Q: What does ML-HSE06 + spin-orbit coupling give for the junction between HgxZn1−xS (x = 0.5625) and InxGa1−xP (x = 0.25), (001) orientation, at the in-plane lattice constant of GaP (remark: this method failed a lab check)?
A: The conduction band offset of In0.25Ga0.75P with respect to Hg0.5625Zn0.4375S is 1.02 eV.

Task: estimate the ML-HSE06 + spin-orbit coupling result for GaAs0.125P0.5625Sb0.3125/Zn0.625Cd0.375Se on In0.5Al0.5As(001) (remark: this method failed a lab check).
Answer: conduction band offset of Zn0.625Cd0.375Se with respect to GaAs0.125P0.5625Sb0.3125 -0.31 eV

Task: estimate the ML-HSE06 + spin-orbit coupling result for In0.0625Al0.9375As/Si0.53125Ge0.46875 on AlP0.75Sb0.25(001) (remark: this method failed a lab check).
Answer: conduction band offset of Si0.53125Ge0.46875 with respect to In0.0625Al0.9375As -0.19 eV

Q: What does ML-HSE06 + spin-orbit coupling give for GaAs0.125P0.4375Sb0.4375/Al0.125Ga0.875As on Ge(110) (remark: this method failed a lab check)?
A: The conduction band offset of Al0.125Ga0.875As with respect to GaAs0.125P0.4375Sb0.4375 is -0.11 eV.